Ni₂CuTeSe₄ (space group Pmc2₁) | ML-r2SCAN | cohesive energy 3.43 eV atom⁻¹